Surrogate-model predictions

According to ML-predicted r²SCAN+rVV10, P-6m2 WC(10-10) on Imm2 Cu2SnTe3(010) has a work of separation of 1.34 J/m².
According to ML-predicted r²SCAN+rVV10, PaAs₂(001) on top of CdF₂(110) (remark: this method failed a lab check: work of separation) has a work of separation of 1.46 J/m².
At the ML-predicted r²SCAN+rVV10 level, ZrC(100) on top of K₂PdCl₄(111) (remark: this method failed a lab check: work of separation) shows a work of separation of 0.57 J/m².
At the ML-predicted r²SCAN+rVV10 level, NbTe₂(201̄) on top of Pt₃Si(110) shows a work of separation of 1.2 J/m².
According to ML-predicted r²SCAN+rVV10, CoGe(110) on top of TiO₂(112) (I4₁/amd) (remark: this method failed a lab check: work of separation) has a work of separation of 0.89 J/m².
At the ML-predicted r²SCAN+rVV10 level, Fe₃Si(111) on top of Cs₂GeF₆(111) (remark: this method failed a lab check: work of separation) shows a work of separation of 0.46 J/m².
At the ML-predicted r²SCAN+rVV10 level, WB(112) on top of Na₃OCl(100) (remark: this method failed a lab check: work of separation) shows a work of separation of 2.02 J/m².
At the ML-predicted r²SCAN+rVV10 level, a CuPd(110)/B-terminated MoB₂(0001) stack (remark: this method has passed no lab check, and failed one on pairs that react) shows a work of separation of 3.58 J/m².